Zr5Te4 in contact with c-BN(001)
functional: ML-r2SCAN with HSE06 band edges
remark: this method failed a lab check
φ_Bn: 3.1 eV

KCsSiF6 (P312)
functional: ML-HSE06 with spin-orbit coupling
estimated VBM–CBM gap: 9.2 eV

Zr2NbC2 (C2/m)
functional: ML-PBEsol
bulk modulus B_0: 186 GPa

Cs7Si2BI12O39 (001) (I4_1/acd)
functional: ML-r2SCAN
valence band maximum below the vacuum level: 5.5 eV

molybdenum ditelluride (0001) (P6_3/mmc)/hafnium triselenide (001) (P2_1/m) stack
functional: ML-r2SCAN+rVV10 with HSE06 band edges
VBM of MoTe2 relative to HfSe3: 0.3 eV

Gd3Fe2Cr7 (R-3m), (0001) surface
functional: ML-RPBE
RPBE adsorption energy of O: -2.1 eV

Hf3Sc2Al2O12 (023) (P-1)
functional: ML-r2SCAN
valence band maximum below the vacuum level: 6.9 eV

R-3m PdCoO2(01-15) on Pm-3m SrTiO3(100)
functional: ML-r2SCAN+rVV10
remark: this method failed a lab check
work of separation: 1.9 J m-2

CaPd2Si2 (I4/mmm), Pd–Si exchange defect, charge: 0
functional: ML-r2SCAN
site-exchange energy for two neighboring atoms: 1.2 eV

C32H28Cl2CuF4O2 (P-1)
functional: ML-r2SCAN+rVV10
effective hole mass: 17 m0

a-SiBaOxNy (Si:Ba = 81:19, O:N = 72:28)
functional: ML-r2SCAN+rVV10
remark: a learned potential made the glass
E-modulus: 83 GPa

Be7Si2O11 (P21), (10-3) surface, from the bulk band edges
functional: ML-HSE06
valence band maximum below the vacuum level: 8.9 eV

BaZr0.75Ti0.25O3/K0.5Na0.5SbO3 on SrTiO3(001)
functional: an ML model of a dielectric-dependent hybrid + SOC
remark: this method failed a lab check
VBM of BaZr0.75Ti0.25O3 relative to K0.5Na0.5SbO3: 0.5 eV

amorphous B70Zr9Sc21
functional: ML-r2SCAN
remark: a learned potential made the glass
formation energy per atom: -0.5 eV atom⁻¹

Y5Sn3 on Ge(110)
functional: ML-r2SCAN
interfacial energy: -0.6 J m-2

Ta(110) on GeO2(0001) (quartz structure)
functional: ML-r2SCAN+rVV10
remark: this method failed a lab check
work of separation: 3.1 J m-2

KInTe (Pnma)
functional: ML-HSE06
estimated VBM–CBM gap: 0.9 eV

Ca6Sb5Tl (P2/m)
functional: ML-r2SCAN+rVV10
bulk modulus B_0: 41 GPa

tin triphosphide in contact with gallium phosphide (001)
functional: ML-r2SCAN with HSE06 band edges
remark: this method failed a lab check
φ_Bn: 1.1 eV

Rb5InBr6 (C2/m)
functional: ML-r2SCAN+rVV10
electron band mass: 1.0 m0

CuCdCrS3 (C2221)
functional: ML-r2SCAN+rVV10
estimated VBM–CBM gap: 0.7 eV

Ba10As2Se7 (P21/c)
functional: ML-HSE06
estimated VBM–CBM gap: 1.6 eV

Zn2Sc2O5 (Pca21)
functional: ML-r2SCAN
effective hole mass: 2.0 m0

Y2RuCuC (P4/mmm)
functional: ML-r2SCAN
rigidity modulus: 60 GPa

amorphous Ca0.6B0.4O1.2 on monolayer MoS2
functional: ML-r2SCAN with hybrid band edges
remark: a learned potential made the glass; this method failed a lab check
conduction band offset (Ca0.6B0.4O1.2 relative to MoS2): 3.6 eV

platinum(001) in contact with orthorhombic perovskite-structured sodium tantalate (001)
functional: ML-r2SCAN+rVV10 with HSE06 band edges
φ_Bn: 1.0 eV

Ca18Al4Ga2N3 (Fmm2)
functional: ML-r2SCAN
remark: without LO-TO splitting
ω_max(Γ): 425 1/cm

amorphous Ge39Ga6S51Se4
functional: ML-r2SCAN+D3
remark: a learned potential made the glass
formation energy per atom: -0.3 eV atom⁻¹

Mn4(PO4)3 (P-1)
functional: ML-HSE06
estimated VBM–CBM gap: 1.8 eV

Sr3Ca9TlRhBr30 (P2_1)
functional: ML-HSE06
estimated VBM–CBM gap: 2.4 eV

SrCd7Ga16Si8As32 (I-42m)
functional: ML-r2SCANh
estimated VBM–CBM gap: 1.3 eV

amorphous N48Ta25Hf19Sr8 oxide
functional: ML-r2SCAN+rVV10
remark: a learned potential made the glass
E-modulus: 65 GPa